ML-r2SCAN+rVV10 with HSE06 band edges predicts that monolayer SnSe on Pt(110) (remark: this method failed a lab check) has an electron barrier of 0.7 eV.

ML-r2SCAN meta-GGA gives a (010)-oriented orthorhombic Ag2 Ru2 Zr7 surface (space group Imm2) a work function of 3.8 eV.

ML-r2SCAN meta-GGA gives monoclinic Hf2 Nb3 Pt4 (space group P2_1/c) a shear modulus of 77 GPa.

ML-r2SCAN meta-GGA gives the Al3Ga/amorphous Al2O3 interface, with 4.5 interfacial O atoms per nm² (remark: a learned potential made the glass) a unrelaxed work of separation of 2.6 J/m².

ML-r2SCAN+rVV10 gives amorphous Sn11In12Se56Te21 (remark: a learned potential made the glass) a formation energy of -0.2 eV/atom.

ML-r2SCAN meta-GGA predicts that the (110) surface of Hf2Co2Sn (space group P4/mbm) has a work function of 4.3 eV.

ML-r2SCAN+U gives cubic Ba2 Ni1 O6 Pu1 (space group Fm-3m) a formation energy of -2.7 eV/atom.

ML-r2SCAN and r2SCAN+rVV10 gives tetragonal Bi1 Na2 Sb1 Se4 (space group I-4m2) a static dielectric constant of 114.

ML-HSE06 + spin-orbit coupling gives the SiGe (Ge content 87.5%)–ZnSTe (Te content 56.25%) heterointerface, (001) orientation, at the in-plane lattice constant of Si0.03125Ge0.96875 (remark: this method failed a lab check) an electron barrier from the first layer into the second of 0.3 eV.

ML-HSE06 hybrid DFT gives tetragonal Ba5 Pt1 Se1 Te9 (space group P-42_1m) a formation energy of -1.4 eV/atom.

ML-r2SCAN+rVV10 with HSE06 band edges predicts that TaC(100)/single-layer PtTe2 (remark: this method failed a lab check) has an electron barrier of 0.5 eV.

ML-r2SCAN meta-GGA predicts that trigonal Co3 Hf3 N8 Sc1 (space group P-3m1) has a formation energy of -1.0 eV/atom.

ML-r2SCAN+rVV10 with HSE06 band edges gives RhTe2/single-layer GaS (remark: this method failed a lab check) an electron barrier of 1.3 eV.

ML-r2SCAN+rVV10 predicts that melt-quenched amorphous 46TeO2–40WO3–14SiO2 (mol%) (remark: a learned potential made the glass) has a density of 5.5 g/cm³.

ML-r2SCAN meta-GGA predicts that a V3Rh/InGaAs2(001) Schottky contact has an interface energy of 0.9 J/m².

ML-r2SCAN+U gives a (10-1)-oriented monoclinic H3 K1 O6 P2 surface (space group P2_1/c) (from the bulk band edges) an ionization energy of 7.6 eV.

ML-DD-RSH-CAM gives a fluorine vacancy defect (Vac_F) in monoclinic Cs1 F2 Tl1 (space group C2/m) (remark: further charges may be stable) a transition level above valence band (0/-1) of 5.2 eV.

ML-HSE06 hybrid DFT predicts that orthorhombic Fr2 N3 Re1 (space group Cmcm) has an estimated band gap of 1.8 eV.

ML-vdW-DF-cx gives orthorhombic I4 Pd1 Rb1 Tl1 (space group Pmmm) a formation energy of -0.6 eV/atom.

ML-r2SCAN+rVV10 gives a (001)-oriented monoclinic Hf1 Se4 surface (space group P2_1/m) an ionization energy of 5.4 eV.

ML-HSEsol predicts that tetragonal Cl4 S1 Tl2 (space group P4/mmm) has an electronic permittivity of 3.7.

ML-r2SCAN meta-GGA gives tetragonal Ag6 Cd2 Se12 Si3 Zn1 (space group I-4) a formation energy of -0.5 eV/atom.

ML-r2SCAN+rVV10 predicts that tetragonal Be2 Cd4 Mg5 Se7 Te4 (space group P-4m2) has a hole mass of 0.7 m_e.

ML-r2SCAN meta-GGA gives triclinic Ag1 B1 C3 K2 O4 (space group P-1) a static dielectric constant of 5.4.